ML-r²SCAN predicts that BaPdSc₂O₆ (space group P2₁/c) has an elastic stiffness constant C33 of 208 GPa.

ML-r²SCAN gives Sc₉Ni₂Te₉S₃ (space group C2/m) an elastic stiffness constant C33 of 108 GPa.

ML-r²SCAN predicts that Ce₄Ru₂F₅ (space group Immm) has an elastic stiffness constant C33 of 129 GPa.

ML-r²SCAN predicts that LaAu₃Ga₂ (space group P6₃/mmc) has an elastic stiffness constant C33 of 123 GPa.

ML-r²SCAN predicts that LaRh₆Ba₂ (space group P4/mmm) has an elastic stiffness constant C33 of 108 GPa.

ML-r2SCAN+rVV10 predicts that Sr₂BiGaSe₅ (space group Cmc2₁) has an elastic stiffness constant C33 of 66 GPa.

ML-r2SCAN+U gives Mn₃ZnCuO₈ (space group C2/m) an elastic stiffness constant C33 of 174 GPa.

ML-r2SCAN+rVV10 gives Y₃Te₂As₂S₃ (space group P422) an elastic stiffness constant C33 of 133 GPa.

ML-r²SCAN gives Ag₂Al₂Se₃S (space group P2₁) an elastic stiffness constant C33 of 82 GPa.

ML-r²SCAN gives LaRu₃P₂ (space group Pmc2₁) an elastic stiffness constant C33 of 262 GPa.

ML-r2SCAN+U gives CoGaW₂O₈ (space group P-1) an elastic stiffness constant C33 of 259 GPa.

ML-r²SCAN gives Ca₃Mg₇Cr₂Fe₂ (space group Pc) an elastic stiffness constant C33 of 71 GPa.

ML-r²SCAN predicts that Sr₅Pd (space group P222₁) has an elastic stiffness constant C33 of 27 GPa.

ML-r2SCAN+rVV10 gives Y₄GeSe₃ (space group I4/mmm) an elastic stiffness constant C33 of 192 GPa.

ML-r²SCAN predicts that Si₂CoIr₅ (space group Amm2) has an elastic stiffness constant C33 of 482 GPa.

ML-r2SCAN+rVV10 gives Tl₃AgNp₂S₆ (space group C2/m) an elastic stiffness constant C33 of 71 GPa.

ML-r²SCAN predicts that ErIr3Si2 (space group Imma) has an elastic stiffness constant C33 of 391 GPa.

ML-r2SCAN+rVV10 predicts that TiTe (space group P4/nmm) has an elastic stiffness constant C33 of 34 GPa.

ML-r2SCAN+rVV10 predicts that PdRhS₂ (space group P-4m2) has an elastic stiffness constant C33 of 239 GPa.

ML-r²SCAN gives Ag₆NiGa (space group I4₁/a) an elastic stiffness constant C33 of 137 GPa.

ML-r²SCAN predicts that TbYAg2SnGe (space group R-3m) has an elastic stiffness constant C33 of 115 GPa.

ML-r²SCAN gives Ba₃SrNi₈N₈ (space group R3m) an elastic stiffness constant C33 of 130 GPa.

ML-r²SCAN gives Na₅Co₂Se₅ (space group P2/m) an elastic stiffness constant C33 of 50 GPa.

ML-r²SCAN predicts that MgYSrZn (space group P4mm) has an elastic stiffness constant C33 of 49 GPa.